crystal & space group & functional & lightness (L*) \\
\hline
Ba$_4$Sr$_3$La$_3$In$_8$ & #1 & ML-r2SCAN meta-GGA & 79.8 \\